Calculated results with some random noise added

1. monoclinic HfO2 (space group P21/c), La occupying one Hf site and the O monovacancy side by side: approximate HSE06 +2/+1 level, VBM-referenced 0.3 eV
2. wurtzite GaN (space group P63mc), S substituting for N paired with interstitial H: approximate HSE06 pair binding energy (S_N(+1) + H_i(-1) → S_N–H_i(0)) 0.87 eV
3. θ-Al2O3, vacant Al site beside F on the O site: approximate HSE06 charge-conserving binding energy for F_O(+1) + v_Al(-2) → F_O–v_Al(-1) 2.15 eV
4. 4H-SiC, Si on C's site next to interstitial F: approximate HSE06 binding energy (positive if they attract) (between neutral defects) 1.19 eV
5. silicon, nearest-neighbour pair of a single Au atom replacing Si and the Ge_Si substitutional defect: approximate HSE06 ε(+1/0) above the valence band maximum 0.01 eV